Machine-learning estimates, not calculations

At the ML-estimated r2SCAN+rVV10 level, a film of Fm-3m HfB12 (110) on R-3c NdAlO3 (10-14) (remark: this method failed a lab check: work of separation) shows an interface separation energy of 2.66 J/m².
At the ML-estimated r2SCAN+rVV10 level, a film of C2/c LuNbO4 (110) on P2_12_12_1 BeO2H2 (001) shows an interface separation energy of 0.97 J/m².
At the ML-estimated r2SCAN+rVV10 level, Fe(110) on W2C(101) (ζ-Fe2N structure) (remark: this method has passed no lab check, and failed one on pairs that react) shows a work of interfacial separation per unit area of 4.69 J/m².
At the ML-estimated r2SCAN+rVV10 level, a film of Pnma Ni2Ge (101) on Fm-3m PtIn2 (111) shows an interface separation energy of 2.04 J/m².
According to ML-estimated r2SCAN+rVV10, a film of F-43m CdSe (111)A on R-3m Bi2Te2S (0001) has an interface separation energy of 0.31 J/m².
At the ML-estimated r2SCAN+rVV10 level, a film of Fm-3m LuS (100) on I4/mmm Ba2ZrO4 (001) (remark: this method failed a lab check: work of separation) shows an interface separation energy of 0.64 J/m².
According to ML-estimated r2SCAN+rVV10, Fm-3m Co2FeGa(100) on R-3m Al4C3(0001) (remark: this method failed a lab check: work of separation) has an interface separation energy of 2.56 J/m².
At the ML-estimated r2SCAN+rVV10 level, a film of P2_12_12_1 BeO2H2 (001) on P6_3/mmc Li3As (10-11) shows an interface separation energy of 0.84 J/m².